Crystal  Symmetry  Functional  ρ × λ (worst axis) [×10⁻¹⁶ Ω m²]
intermetallic Sc$_4$Pt$_3$  R$\bar{3}$m  ML-r2SCAN meta-GGA  23.9
intermetallic La$_2$Fe  P6$_3$/mmc  ML-r2SCAN meta-GGA  35.3
intermetallic GaNiRh$_6$  P4$_2$mc  ML-r2SCAN meta-GGA  11.8
Ge1 Nb1 Si2 Ta4  I4/mcm  ML-r2SCAN meta-GGA  20.0
intermetallic Ca$_2$Nb$_3$CuAu$_6$  P$\bar{4}$m2  ML-r2SCAN meta-GGA  34.3
GaIrGe$_2$ (gallium iridium germanide)  P2$_1$/m  ML-r2SCAN meta-GGA  40.0
CuAuSe  C2/m  ML-r²SCAN+rVV10  145
intermetallic Ag$_4$Pd$_2$Ga  P3m1  ML-r2SCAN meta-GGA  14.9
Y2Bi3SbAs5  R-3m  ML-r²SCAN+rVV10  49.6
Ba6ZnIr2  Immm  ML-r2SCAN meta-GGA  62
As3 P2 S1 Sc6  C2/m  ML-r2SCAN meta-GGA  32.7
SiRuRhAu  Pmmm  ML-r2SCAN meta-GGA  14.6
Mn5ZnNi13Sn  I4/mmm  ML-r2SCAN meta-GGA  16.6
intermetallic Ti$_5$NiBi$_3$  P6$_3$/mcm  ML-r2SCAN meta-GGA  39.1
Ca2 Cu2 Mo1 Si4 V1  P4mm  ML-r2SCAN meta-GGA  59
intermetallic NiAuSn$_8$  C222  ML-r2SCAN meta-GGA  18.5
La$_3$Ir$_2$As$_3$ (lanthanum iridium arsenide)  Cmcm  ML-r2SCAN meta-GGA  61
MnGaAl2  P42/mnm  ML-r2SCAN meta-GGA  80
intermetallic Y$_2$NiIrIn$_4$  P2  ML-r2SCAN meta-GGA  25.5
Au4 Ca3 Mg12 Pt2 Zn2  R3m  ML-r2SCAN meta-GGA  24.0
intermetallic Yb$_2$Co$_3$Sn$_9$  Cmcm  ML-r2SCAN meta-GGA  43.8
intermetallic Y$_2$PtSn$_2$  C2/m  ML-r2SCAN meta-GGA  34.2
Ba$_2$SrGe (barium strontium germanide)  Cmcm  ML-r²SCAN+rVV10  217
IrTi$_6$O$_{12}$ (iridium titanium oxide)  C2/m  ML-r2SCAN meta-GGA  92
TiIrTe$_4$ (titanium iridium telluride)  P2/m  ML-r²SCAN+rVV10  118
B1 Ga1 Y3  C2/m  ML-r2SCAN meta-GGA  68
intermetallic SnIr$_2$Nb$_6$  C2/m  ML-r²SCAN+rVV10  24.5
PtCoGe2  Pmc21  ML-r2SCAN meta-GGA  64
Pd5Ga2Al  I4/mmm  ML-r2SCAN meta-GGA  14.9
MnMoV14  P4/mmm  ML-r2SCAN meta-GGA  8.0
La$_8$NiAu$_2$C (lanthanum nickel gold carbide)  P$\bar{1}$  ML-r2SCAN meta-GGA  39.9
intermetallic LaCoCu  Imma  ML-r2SCAN meta-GGA  30.0